# Machine-learning estimates for known or invented materials

We ran ML-r2SCAN on a Ta5As4/CdS (10-10) stack and found that its specific interface energy γ_i is 0.66 J/m². When C5H9N2O8Tb in C2221, No. 20 is calculated with ML-HSE06 (remark: 4f levels left out), the estimated bandgap energy is 6.50 eV. We ran ML-r²SCAN+rVV10 on CuZn (110) on TiO2-terminated SrTiO3 (001) (cubic perovskite type) (remark: this method failed a lab check) and found that its work of separation is 0.94 J/m². When a-In2O3-SrO (molar ratio 90.5:9.5) is calculated with ML-r²SCAN with HSE06's shift (remark: a learned potential made the glass; this method failed a lab check), the estimated Tauc gap is 1.98 eV. When LiAc2InS5 in Cmc21, No. 36 is calculated with ML-r2SCAN, the bulk modulus K is 58 GPa. When a NbB2/ZnS (110) stack is calculated with ML-r2SCAN, the specific interface energy γ_i is 0.99 J/m². We ran ML-r2SCAN on the Zn2Ga6Al3(11-20) surface in R-3m, No. 166 and found that its γ_surf is 0.60 J/m². We ran ML-r2SCAN on the Y4HoGa2Pd4(1 0 0) surface in Pnma, No. 62 and found that its γ_surf is 1.27 J/m².